Q: What does ML-r2SCAN with HSE06's shift give for a-Ge–As–Te–Se (46 at.% Ge, 8 at.% As, 26 at.% Te and 20 at.% Se) (remark: a learned potential made the glass; this method failed a lab check)?
A: The predicted Tauc gap is 0.51 eV.

Task: estimate the ML-r2SCAN with HSE06's shift result for a-Ge–Te–Se (57 at.% Ge, 22 at.% Te and 21 at.% Se) (remark: a learned potential made the glass; this method failed a lab check).
Answer: predicted Tauc gap 0.44 eV

Task: estimate the ML-r2SCAN with HSE06's shift result for a-Al-Hf-Si-O-N (cation ratio Al:Hf:Si = 56:33:11, N/(N+O) = 0.14) (remark: a learned potential made the glass; this method failed a lab check).
Answer: predicted Tauc gap 4.82 eV

Q: What does ML-r2SCAN with HSE06's shift give for a-ZrSiNbOx (Zr:Si:Nb = 66:20:14) (remark: a learned potential made the glass; this method failed a lab check)?
A: The predicted Tauc gap is 4.62 eV.

Q: What does ML-r2SCAN with HSE06's shift give for a-As–Se–S (8 at.% As, 8 at.% Se and 84 at.% S) (remark: a learned potential made the glass; this method failed a lab check)?
A: The predicted Tauc gap is 2.25 eV.

Task: estimate the ML-r2SCAN with HSE06's shift result for a-Te-Al-Nb-O-N (cation ratio Te:Al:Nb = 74:19:7, N/(N+O) = 0.25) (remark: a learned potential made the glass; this method failed a lab check).
Answer: predicted Tauc gap 3.07 eV

Q: What does ML-r2SCAN with HSE06's shift give for a-TeAlLaOx (Te:Al:La = 74:17:9) (remark: a learned potential made the glass; this method failed a lab check)?
A: The predicted Tauc gap is 3.73 eV.

Task: estimate the ML-r2SCAN with HSE06's shift result for amorphous Sn73In14Ga13 oxide (remark: a learned potential made the glass; this method failed a lab check).
Answer: predicted Tauc gap 2.24 eV

Q: What does ML-r2SCAN with HSE06's shift give for a-Bi-Sc-O-N (cation ratio Bi:Sc = 80:20, N/(N+O) = 0.27) (remark: a learned potential made the glass; this method failed a lab check)?
A: The predicted Tauc gap is 2.45 eV.

Q: What does ML-r2SCAN with HSE06's shift give for amorphous Si51B49 oxynitride with 11% N (remark: a learned potential made the glass; this method failed a lab check)?
A: The predicted Tauc gap is 6.17 eV.

Q: What does ML-r2SCAN with HSE06's shift give for a-LaMgOx (La:Mg = 53:47) (remark: a learned potential made the glass; this method failed a lab check)?
A: The predicted Tauc gap is 4.93 eV.

Task: estimate the ML-r2SCAN with HSE06's shift result for a-La–Ge–Te (20 at.% La, 41 at.% Ge and 39 at.% Te) (remark: a learned potential made the glass; this method failed a lab check).
Answer: predicted Tauc gap 0.91 eV

Q: What does ML-r2SCAN with HSE06's shift give for a-PbBSiOx (Pb:B:Si = 42:36:22) (remark: a learned potential made the glass; this method failed a lab check)?
A: The predicted Tauc gap is 4.00 eV.

Q: What does ML-r2SCAN with HSE06's shift give for a-TaAlHfOx (Ta:Al:Hf = 60:28:12) (remark: a learned potential made the glass; this method failed a lab check)?
A: The predicted Tauc gap is 4.82 eV.

Task: estimate the ML-r2SCAN with HSE06's shift result for a-Al-B-Si-O-N (cation ratio Al:B:Si = 44:42:14, N/(N+O) = 0.46) (remark: a learned potential made the glass; this method failed a lab check).
Answer: predicted Tauc gap 5.00 eV

Q: What does ML-r2SCAN with HSE06's shift give for a-Lu-B-O-N (cation ratio Lu:B = 78:22, N/(N+O) = 0.39) (remark: a learned potential made the glass; this method failed a lab check)?
A: The predicted Tauc gap is 3.60 eV.

Task: estimate the ML-r2SCAN with HSE06's shift result for amorphous Si44Al30Sr15Mg11 oxide (remark: a learned potential made the glass; this method failed a lab check).
Answer: predicted Tauc gap 6.18 eV

Q: What does ML-r2SCAN with HSE06's shift give for a-Ga–Zn–Te–S (40 at.% Ga, 3 at.% Zn, 46 at.% Te and 11 at.% S) (remark: a learned potential made the glass; this method failed a lab check)?
A: The predicted Tauc gap is 1.12 eV.

Q: What does ML-r2SCAN with HSE06's shift give for amorphous aluminum magnesium oxide (Mg/(Al+Mg) = 0.12) (remark: a learned potential made the glass; this method failed a lab check)?
A: The predicted Tauc gap is 5.34 eV.

Q: What does ML-r2SCAN with HSE06's shift give for a-PbSrScOx (Pb:Sr:Sc = 61:22:17) (remark: a learned potential made the glass; this method failed a lab check)?
A: The predicted Tauc gap is 2.66 eV.

Q: What does ML-r2SCAN with HSE06's shift give for amorphous hafnium aluminum tellurium oxide (Al/(Hf+Al+Te) = 0.02, Te/(Hf+Al+Te) = 0.02) (remark: a learned potential made the glass; this method failed a lab check)?
A: The predicted Tauc gap is 5.20 eV.

Q: What does ML-r2SCAN with HSE06's shift give for a-AlLuNbOx (Al:Lu:Nb = 56:28:16) (remark: a learned potential made the glass; this method failed a lab check)?
A: The predicted Tauc gap is 4.55 eV.

Q: What does ML-r2SCAN with HSE06's shift give for a-In–Sb (15 at.% In and 85 at.% Sb) (remark: a learned potential made the glass; this method failed a lab check)?
A: The predicted Tauc gap is 0.28 eV.

Task: estimate the ML-r2SCAN with HSE06's shift result for a-YLaSrOx (Y:La:Sr = 48:41:11) (remark: a learned potential made the glass; this method failed a lab check).
Answer: predicted Tauc gap 4.96 eV

Task: estimate the ML-r2SCAN with HSE06's shift result for a-La-O-N (N/(N+O) = 0.45) (remark: a learned potential made the glass; this method failed a lab check).
Answer: predicted Tauc gap 2.64 eV

Task: estimate the ML-r2SCAN with HSE06's shift result for a-ZrScHfOx (Zr:Sc:Hf = 47:44:9) (remark: a learned potential made the glass; this method failed a lab check).
Answer: predicted Tauc gap 5.20 eV

Task: estimate the ML-r2SCAN with HSE06's shift result for amorphous Ag78Ta22 oxide (remark: a learned potential made the glass; this method failed a lab check).
Answer: predicted Tauc gap 2.53 eV

Task: estimate the ML-r2SCAN with HSE06's shift result for a-BSiCaOx (B:Si:Ca = 43:39:18) (remark: a learned potential made the glass; this method failed a lab check).
Answer: predicted Tauc gap 7.12 eV

Q: What does ML-r2SCAN with HSE06's shift give for a-ZrNbOx (Zr:Nb = 75:25) (remark: a learned potential made the glass; this method failed a lab check)?
A: The predicted Tauc gap is 4.42 eV.

Q: What does ML-r2SCAN with HSE06's shift give for a-Si-Al-Ca-O-N (cation ratio Si:Al:Ca = 63:32:5, N/(N+O) = 0.31) (remark: a learned potential made the glass; this method failed a lab check)?
A: The predicted Tauc gap is 5.51 eV.

Task: estimate the ML-r2SCAN with HSE06's shift result for a-HfTaSiOx (Hf:Ta:Si = 52:25:23) (remark: a learned potential made the glass; this method failed a lab check).
Answer: predicted Tauc gap 5.10 eV

Task: estimate the ML-r2SCAN with HSE06's shift result for amorphous Ge64S24Se12 (remark: a learned potential made the glass; this method failed a lab check).
Answer: predicted Tauc gap 0.56 eV